Surrogate-model predictions.

Calculations on tetragonal Ga2Ru2YC (space group P4/mmm) with ML-DFT-r2SCAN yield a bulk modulus of 175 GPa.